Machine-learning estimates, not calculations

monoclinic HfO2, complex of rhenium in place of one hafnium atom and interstitial fluorine; ML-HSE06 (remark: shallow levels aren't counted); ε(+2/+1) referenced to the valence band edge: 2.08 eV